{"compound": "hexagonal As₂ScZr", "space_group": "No. 194", "method": "ML-r2SCAN", "plasma energy in r2SCAN [eV]": 3.44}
{"compound": "SrSnO3/CaHfO3 on CaZr0.75Ti0.25O3(001)", "method": "an ML model of a dielectric-dependent hybrid with spin–orbit coupling", "remark": "this method failed a lab check", "hole barrier from the first layer into the second [eV]": -0.38}
{"compound": "hexagonal AuCoSe₂", "space_group": "No. 194", "system": "(0001) slab", "method": "ML-RPBE", "adsorption energy of H by RPBE [eV]": 0.03}
{"compound": "rhombohedral Ge₄SiTi₂Y₂Zr₃", "space_group": "No. 160", "method": "ML-r2SCAN", "formation energy [eV per atom]": -0.87}
{"compound": "monoclinic Rb₂S₆U₂V", "space_group": "No. 12", "method": "ML-HSE06", "estimated band gap [eV]": 0.95}
{"compound": "tetragonal ditantalum boride (101)/rhombohedral ZnPdF₆(011̄2) stack", "method": "ML-r2SCAN+rVV10 with HSE06 band edges", "remark": "this method failed a lab check", "electron barrier [eV]": 0.70}
{"compound": "amorphous Bi63Mg37 oxide", "method": "ML-r2SCAN+rVV10", "remark": "a learned potential made the glass", "density [g/cm³]": 7.14}
{"compound": "orthorhombic CaCdP₂Rb₂", "space_group": "No. 72", "system": "Vac_Rb", "method": "ML-r2SCAN+rVV10 with HSE06 band edges", "remark": "further charges may be stable", "transition level above valence band (+1/0) [eV]": 0.04}
{"compound": "orthorhombic AlB₂CrMn", "space_group": "No. 38", "method": "ML-r2SCAN", "plasma frequency [eV]": 2.40}
{"compound": "triclinic Fe₄PdSiTcW₂", "space_group": "No. 1", "method": "ML-r2SCAN", "plasma frequency [eV]": 2.22}
{"compound": "amorphous SiSrOxNy (Si:Sr = 90:10, O:N = 82:18)", "method": "ML-r2SCAN", "remark": "a learned potential made the glass", "formation energy [eV/atom]": -2.56}
{"compound": "amorphous Ge₀.₁₉As₀.₄₇Se₀.₃₄", "method": "ML-r2SCAN+rVV10", "remark": "a learned potential made the glass", "Young's modulus [GPa]": 22.8}
{"compound": "LaFeO3", "space_group": "Pnma", "system": "neutral Fe vacancy, Fe-rich", "method": "ML-r2SCAN", "formation energy [eV]": 6.10}
{"compound": "Zr3Ta3Ni6Ru5", "space_group": "P1", "method": "ML-r2SCAN", "bulk modulus [GPa]": 224}
{"compound": "amorphous Zn₀.₄₄Sn₀.₃₈Zr₀.₁₈O₁.₅₆", "method": "ML-r2SCAN+rVV10", "remark": "a learned potential made the glass", "formation energy [eV/atom]": -2.08}
{"compound": "hexagonal molybdenum phosphide (101̄1) on top of rhombohedral copper aluminum oxide (112̄0)", "method": "ML-r2SCAN+rVV10", "remark": "this method failed a lab check", "work of separation [J/m²]": 1.60}
{"compound": "monoclinic Ca₂Mg₄O₉Ra₃", "space_group": "No. 5", "system": "Oᵢ, optimal growth conditions for forming the defect", "method": "ML-r2SCAN with HSE06 band edges", "remark": "further charges may be stable", "formation energy with Fermi level in mid gap [eV]": 1.04}
{"compound": "orthorhombic B₁₃Ca₄CoNi₇", "space_group": "No. 69", "system": "(131) slab", "method": "ML-RPBE", "adsorption energy of CO by RPBE [eV]": -1.67}
{"compound": "rhombohedral CdGaSbSe", "space_group": "No. 160", "system": "Ge_Sb", "method": "ML-DD-RSH-CAM", "remark": "further charges may be stable", "transition level above valence band (0/-1) [eV]": 0.04}
{"compound": "iron(110) on tetragonal zirconia-type hafnium oxide (001)", "method": "ML-r2SCAN+rVV10 with HSE06 band edges", "electron barrier [eV]": 1.85}
{"compound": "tetragonal HfLaPd₄", "space_group": "No. 123", "method": "ML-r2SCAN", "plasma frequency [eV]": 4.20}
{"compound": "cubic Ag₂LaSe₆Sr₂Y", "space_group": "No. 197", "method": "ML-HSE06", "estimated band gap [eV]": 2.40}
{"compound": "tetragonal In₅Rh₂Tl₅Y₂", "space_group": "No. 123", "system": "(112) slab", "method": "ML-r2SCAN", "work function [eV]": 3.91}
{"compound": "monoclinic Hg₂S₃TeZn₂", "space_group": "No. 9", "method": "ML-r2SCAN", "remark": "without LO-TO splitting", "highest zone-center phonon [cm⁻¹]": 300}
{"compound": "single-layer hafnium disulfide supported on arsenic(011̄2)", "method": "ML-r2SCAN+rVV10 with HSE06 band edges", "remark": "this method failed a lab check", "electron barrier [eV]": 0.25}
{"compound": "Th6Fe14Ni3", "space_group": "P-3", "method": "ML-r2SCAN", "estimated band gap [eV]": 0.00}
{"compound": "monoclinic FeNaP₁₁Si₆", "space_group": "No. 9", "system": "silicon vacancy (Vac_Si) diffusion, ion charge: 3, path: the easiest", "method": "ML-r2SCAN+rVV10 on a learned potential's paths", "migration barrier [eV]": 1.31}
{"compound": "YZr3Pt4Sn3Sb", "space_group": "P-43m", "system": "Pt on Sb's site", "method": "ML-HSE06", "remark": "further charges may be stable", "transition level above valence band (0/-1) [eV]": 0.48}
{"compound": "cubic Cu₂OV₄", "space_group": "No. 227", "system": "neutral Va_V, V-rich conditions", "method": "ML-r2SCAN", "formation energy [eV]": 1.56}
{"compound": "orthorhombic Ag₄Pt₄Y₃", "space_group": "No. 71", "system": "neutral Vac_Y, Y-rich conditions", "method": "ML-r2SCAN", "formation energy [eV]": 3.95}
{"compound": "ZnGeSiO5", "space_group": "P-1", "method": "ML-r2SCAN", "shear modulus [GPa]": 77}
{"compound": "Y3Ni2Sn7", "space_group": "Cmmm", "method": "ML-r2SCAN", "estimated band gap [eV]": 0.00}